* Ca6Cu2Al (#71): ML-r2SCAN transport spin polarization -5 %
* Y3UGa4Ni16 (Pmma): ML-r2SCAN transport spin polarization -8 %